Machine-learning estimates, not calculations

* Hf3AlN(010)/Co2FeAl(110) junction: ML-r2SCAN+rVV10 interfacial work of separation 4.18 J/m2
* La(111)/ZrO2-terminated BaZrO3(001) interface: ML-r2SCAN+rVV10 (remark: this method failed a lab check: a work of adhesion's change between two substrates) interfacial work of separation 1.67 J/m2